Rough figures, taken from calculations and perturbed at random.

The approximate DFT-r2SCAN upper bound on the migration barrier (in all three dimensions) for As migration by the interstitial mechanism in ZrSiO4 (I41/amd, zircon-type, charge +3) is about 1.44 eV.
System: Zrᵢ diffusion in bulk 2H-MoS₂ (q=0) (remark: In r2SCAN a form with the displaced host atom further from the guest, or the host further rearranged, lies up to 0.3 eV below the lowest compact form); functional: approximate DFT-r2SCAN; upper bound on the migration barrier (in all three dimensions): about 2.77 eV.
Approximate DFT-r2SCAN puts the upper bound on the migration barrier (in all three dimensions) for Heᵢ diffusion in orthorhombic NiSi at 0.75 eV.
Turning to Hfᵢ diffusion in monoclinic ZrO₂ (q=+2), the approximate DFT-r2SCAN upper bound on the migration barrier (within the (0 1 0) plane) amounts to about 2.99 eV.
Our approximate DFT-r2SCAN estimate of the upper bound on the migration barrier (in all three dimensions) for Ti-vacancy-assisted migration of Ti-site Zn in hcp Ti is 0.80 eV.
Next is H migration by the interstitial mechanism in InGaAs2 (P-4m2, ordered zinc-blende, charge +1), where approximate DFT-r2SCAN puts the upper bound on the migration barrier (within the (0 0 1) plane) at about 1.0 eV.
Note on Ti-vacancy-assisted migration of Ti-site Sr in anatase TiO₂ (q=-6) (remark: The guest and the vacancy have formal charges of one sign, so they may repel, and be kept together only by the definition): upper bound on the migration barrier (in all three dimensions) with approximate DFT-r2SCAN is 2.27 eV.
Method: approximate DFT-r2SCAN; property: upper bound on the migration barrier (in all three dimensions); structure: Agᵢ diffusion in orthorhombic YF₃ (q=+1); value: about 1.2 eV.
Here the upper bound on the migration barrier (in all three dimensions) for Kᵢ diffusion in GaN (q=+1) is given by approximate DFT-r2SCAN as 1.65 eV.
